Crystal; Symmetry; Method; Result
RbCaScTlBr₈; P3̄1c; ML-r2SCAN+rVV10; hole effective mass 8.3 m_e
YGeO₃; P3̄1m; ML-r2SCAN+rVV10, averaged at 300 K; mean hole effective mass m_h* 0.94 m_e
Ac2BiH3; C2/m; ML-r²SCAN; hole effective mass 0.64 m_e
GaAl₃N₄; P6₃mc; an ML model of a calculation of effective masses (r2SCAN on HSE06's structure, without spin-orbit coupling); mean hole effective mass m_h* 1.72 m_e
K₃ScB₃Mo₃O₁₄; Fdd2; ML-r2SCAN+U; hole effective mass 6.3 m_e
YAl₇Te₁₆O₄₄; P1; ML-r²SCAN; hole effective mass 5.1 m_e
LaIn₅(BO₃)₆; P3̄; ML-r²SCAN; hole effective mass 4.7 m_e
Mn₇H₈Cl₃N₄ORe; P1̄; ML-r2SCAN+rVV10; hole effective mass 9.7 m_e
RbInAl₂I₈; P3̄; ML-r2SCAN+rVV10; hole effective mass 2.43 m_e
La2YB3N6; P-1; ML-r2SCAN+rVV10; hole effective mass 1.56 m_e
NiS₂O₆F₂; P1̄; ML-r2SCAN+rVV10; hole effective mass 6.7 m_e
P₃SO₃Br₄; P3m1; ML-r2SCAN+rVV10; hole effective mass 3.4 m_e
RbAgPuSe₃; Cmcm; ML-r2SCAN+rVV10; hole effective mass 1.56 m_e
C12H18N4Se2; C2/c; ML-r2SCAN+rVV10; hole effective mass 5.1 m_e
Na₂La₄B₆Te₁₄Se₇; P1̄; ML-r²SCAN; hole effective mass 1.43 m_e
ScBiMoP₂O₁₁; P1̄; ML-r²SCAN; hole effective mass 3.4 m_e